Surrogate-model predictions for real and hypothetical materials (not simulated directly)

Ca2Zr7O16 in No. 148 | ML-HSE06 hybrid DFT | static dielectric constant κ: 21
Li3AlF6 in Pna21, O on F's site | ML-HSE06 hybrid DFT (remark: further charges may be stable) | (+1/0) thermodynamic transition level above the valence band edge: 2.1 eV
CdGa4As4S in No. 160, tellurium-on-arsenic substitution | ML-HSE06 hybrid DFT (remark: further charges may be stable) | (0/−1) thermodynamic transition level above the valence band edge: 1.7 eV
ordered TlFeSe2.25S0.75 in No. 115 | ML-HSE06 hybrid DFT | formation energy from the elements: -0.4 eV per atom
RbNa2NbBr8 in No. 2 | ML-r2SCAN+rVV10 | hole mass: 2.7 m₀
CrSnF6 in No. 2 | ML-r2SCAN meta-GGA | shear modulus of elasticity: 21 GPa
TiCo6Ni21Se2O27 in No. 136 | ML-r2SCAN meta-GGA | mean linear CTE at room temperature: 9 ppm/K
RuLaTa4 in No. 119 | ML-r2SCAN meta-GGA | intrinsic resistivity at 300 K: 53 micro-ohm cm
GeOS in No. 14 | ML-HSE06 hybrid DFT | optical dielectric constant: 3.7
HgGe2Bi2 in I41/amd, (101) surface | ML-r2SCAN+rVV10 | electron work function: 4.2 eV
Nb2AlC (0001) [P63/mmc]/Bi2Ru2O7 (111) [Fd-3m] stack, lattice match 2 | ML-r2SCAN+rVV10 (remark: this method failed a lab check) | separation work: 4.6 J/m²
P63mc AlN(10-10) on Cc BiScO3(010), fit 2 | ML-r2SCAN+rVV10 (remark: this method failed a lab check) | separation work: 2.5 J/m²
Ni3PtGa2 in No. 99 | ML-r2SCAN meta-GGA | plasma frequency: 4.8 eV
Ni2PdSe4 in P-3m1 | ML-r2SCAN meta-GGA | plasma frequency: 3.8 eV
PrMg2 (111) [Fd-3m]/Ga2AsP (001) [P-4m2] [zincblende (100)] stack | ML-r2SCAN+rVV10 (remark: this method failed a lab check) | separation work: 2.2 J/m²
BL LiBiO2 | ML-r2SCAN+rVV10 (remark: this method failed a lab check) | interfacial work of separation: 0.35 J/m²